Machine-learning estimates, not calculations

| formula | method | remark | interfacial work of separation [J/m2] |
|---|---|---|---|
| Ir(111) on Y$_2$Si$_2$O$_7$(110) | ML-estimated r2SCAN+rVV10 | this method failed a lab check: a work of adhesion's change between two substrates | 1.1 |
| Cmc21 MoP2(111) on P21/m TiS3(001) | ML-estimated r2SCAN+rVV10 | this method failed a lab check: work of separation | 0.5 |
| Mo(111) [Im-3m] grown on Hf$_5$Ge$_3$(10-11) [P6$_3$/mcm] | ML-estimated r2SCAN+rVV10 | - | 4.1 |
| Pd$_4$Se(001) [P-42$_1$c] grown on CdCN$_2$(01-12) [R-3m] | ML-estimated r2SCAN+rVV10 | this method failed a lab check: work of separation | 1.3 |
| NiMnSb(110) [F-43m] grown on VIr$_3$(100) [Pm-3m] | ML-estimated r2SCAN+rVV10 | - | 4.1 |
| NbRuSb(110) [F-43m] grown on BaS(100) [Fm-3m] | ML-estimated r2SCAN+rVV10 | - | 0.9 |
| Ni(111) on PtSi(011) (MnP structure) | ML-estimated r2SCAN+rVV10 | this method has passed no lab check, and failed one on pairs that react | 3.6 |
| Hf(0001) [P6$_3$/mmc] grown on PrScO$_3$(101) [Pnma] | ML-estimated r2SCAN+rVV10 | this method failed a lab check: work of separation | 2.4 |
| AlInN$_2$(110) [Pmc2$_1$] [wurtzite (10-10)] grown on SrZn$_2$As$_2$(10-11) [P-3m1] | ML-estimated r2SCAN+rVV10 | - | 1.3 |
| ZrPtGe(101) [Pnma] grown on NaTmS$_2$(0001) [R-3m] | ML-estimated r2SCAN+rVV10 | this method failed a lab check: work of separation | 1.1 |
| LaSn$_3$(111) [Pm-3m] grown on Al(100) [Fm-3m] | ML-estimated r2SCAN+rVV10 | - | 1.4 |
| KPrTe$_2$(0001) [R-3m] grown on Al$_2$O$_3$(0001) [R-3c] | ML-estimated r2SCAN+rVV10 | - | 0.8 |
| WN(10-10) [P-6m2] grown on Mg$_2$PN$_3$(100) [Cmc2$_1$] | ML-estimated r2SCAN+rVV10 | this method failed a lab check: work of separation | 0.8 |
| Ru$_7$B$_3$(0001) [P6$_3$mc] grown on K(111) [Im-3m] | ML-estimated r2SCAN+rVV10 | - | 1.6 |
| Pm-3m LaPd3(110) on P63/mmc AgAlO2(10-10) | ML-estimated r2SCAN+rVV10 | this method failed a lab check: work of separation | 1.5 |
| ZrTe$_3$(001) [P2$_1$/m] grown on PdCoO$_2$(01-15) [R-3m] | ML-estimated r2SCAN+rVV10 | - | 1.3 |
| CoGa$_3$(111) [P4$_2$/mnm] grown on Ga$_4$GeO$_8$(20-1) [C2/m] | ML-estimated r2SCAN+rVV10 | this method failed a lab check: work of separation | 0.9 |
| Li$_2$O(111) [Fm-3m] grown on ScCl$_3$(0001) [R-3] | ML-estimated r2SCAN+rVV10 | - | 0.3 |
| AuSn(10-10) [P6$_3$/mmc] grown on Ag(111) [Fm-3m] | ML-estimated r2SCAN+rVV10 | - | 1.5 |
| Pm-3m HoRh(111) on C2/m Ni3Sn4(001) | ML-estimated r2SCAN+rVV10 | - | 2.9 |
| LaMg$_3$(111) [Fm-3m] grown on TiIr$_3$(110) [Pm-3m] | ML-estimated r2SCAN+rVV10 | - | 4.1 |
| P4/mmm TaRu(101) on P21/m HfTe3(001) | ML-estimated r2SCAN+rVV10 | - | 1.7 |
| P63/mmc Zr3Al3C5(0001) on P-3m1 Nd2O2S(0001) | ML-estimated r2SCAN+rVV10 | this method failed a lab check: work of separation | 1.6 |
| Os(10-10) [P6$_3$/mmc] grown on NiSb(10-11) [P6$_3$/mmc] | ML-estimated r2SCAN+rVV10 | - | 3.6 |
| K(111) [Im-3m] grown on NbB(111) [Cmcm] | ML-estimated r2SCAN+rVV10 | - | 1.1 |
| CrB$_4$(001) [Pnnm] grown on NdAlO$_3$(0001) [R-3c] | ML-estimated r2SCAN+rVV10 | this method failed a lab check: work of separation | 1.8 |
| PdCoO$_2$(01-12) [R-3m] grown on LaCuO$_2$(01-12) [R-3m] | ML-estimated r2SCAN+rVV10 | this method failed a lab check: work of separation | 1.6 |
| Be(0001) on MoC(10−11) | ML-estimated r2SCAN+rVV10 | this method has passed no lab check, and failed one on pairs that react | 4 |
| IrGe$_4$(0001) [P3$_1$21] grown on AgAlTe$_2$(103) [I-42d] | ML-estimated r2SCAN+rVV10 | this method failed a lab check: work of separation | 1.2 |
| ThTe(111) [Pm-3m] grown on NbSi$_2$(10-10) [P6$_2$22] | ML-estimated r2SCAN+rVV10 | - | 3 |
| Ru(0001) [P6$_3$/mmc] grown on BaMg$_2$Bi$_2$(0001) [P-3m1] | ML-estimated r2SCAN+rVV10 | this method failed a lab check: work of separation | 2 |
| ZrGe$_2$(010) [Cmcm] grown on Nb(110) [Im-3m] | ML-estimated r2SCAN+rVV10 | - | 4.5 |